Estimates for ideal, clean interfaces

{"formula": "LaLuO₃(100)/BaSrTi₂O₆(100) [perovskite (110)]", "xc": "ML-estimated r²SCAN+rVV10", "work of interfacial separation [J/m²]": 2.67}
{"formula": "Im-3m Ta(110) on R-3m LiCoO2(0001)", "xc": "ML-estimated r²SCAN+rVV10", "remark": "this method failed a lab check: work of separation", "work of interfacial separation [J/m²]": 0.79}